A machine-learned model estimated all of the following values to approximate the stated functional; they are not calculations or measurements. Some random noise has been added.

For an Al-for-In substitution paired with an In vacancy in ZB InP, the ML-estimated HSE06 binding energy (positive if they attract) (between neutral defects) is about 0.2 eV.
For a defect pair of Cd incorporated on the Si sublattice and a Mo interstitial in 4H-SiC, the binding energy (positive if they attract) (between neutral defects) expected from ML-estimated HSE06 is 3.5 eV.
ML-estimated HSE06 predicts the binding energy (separated minus paired, all defects neutral) for the 1NN complex of an added F atom on top of the layer with a single Cr adatom in 1L-MoS<sub>2</sub> to be about 4.7 eV.
If you need the complex binding energy (neutral pair from neutral constituents, isolated defects minus complex) for the (O(P)–Te(P)) defect complex in InP, ML-estimated HSE06 gives about 0.5 eV.
The entry for a complex of selenium-site arsenic and tungsten-site gallium in 2H-WSe₂ records the ML-estimated HSE06 binding energy E_b for neutral pair from neutral constituents (positive if bound) as 0.00 eV.
Note on the Mg-Pt pair (Mg_Mo–Pt_i) in molybdenite (molybdenum disulphide) (P63/mmc): binding energy (positive if they attract) (between neutral defects) with ML-estimated HSE06 is 1.2 eV.
Modelling a Ca–O defect pair (Ca$_\text{B}$–O$_\text{i}$) in cubic boron nitride (F-43m) with ML-estimated HSE06, one finds that the binding energy of the complex (> 0 is attractive) for neutral pair from neutral constituents is 1.9 eV.
When a germanium–silicon defect pair (GeB–SiB) in h-boron nitride (P6_3/mmc, #194) is treated with ML-estimated HSE06, the binding energy (positive if they attract) (between neutral defects) is 1.92 eV.
Within ML-estimated HSE06, the pairing energy (neutral defects, positive means attraction) for In-site Si complexed with In-site vanadium in bixbyite diindium trioxide comes to -0.3 eV.
When Sb on N's site next to Sb on N's site in wurtzite GaN (P63mc) is treated with ML-estimated HSE06, the binding energy (positive if they attract) (between neutral defects) is 1.18 eV.
The E_b for neutral pair from neutral constituents (> 0 is attractive) obtained with ML-estimated HSE06 for a pair made of an antimony-on-nitrogen substitution and interstitial zirconium (Sb(N)–Zr(i)) in BN (F-43m, #216) is about 0.4 eV.
